Estimates from a network trained on simulations for materials that may not exist (not first-principles results).

cubic C1 O32 V7 W24 (I23)
functional: ML-HSE
predicted energy band gap: 0.73 eV